Machine-learning estimates, not calculations

Pm-3m Ni3Si(110) on I-42m Zr3GeO8(001) | ML-estimated r2SCAN+rVV10 (remark: this method failed a lab check: work of separation) | work of separation: 2 J/m²
P63/mmc WS2(0001) on P4/nmm Bi2OS2(001) | ML-estimated r2SCAN+rVV10 | work of separation: 0.4 J/m²
α-GaF$_{3}$(01$\bar{1}$2) with a cubic Y$_{2}$Ti$_{2}$O$_{7}$(100) overlayer | ML-estimated r2SCAN+rVV10 | work of separation: 1.4 J/m²
cubic ScPtSb(110) with a γ-Ni(100) overlayer | ML-estimated r2SCAN+rVV10 (remark: this method failed a lab check: work of separation) | work of separation: 3 J/m²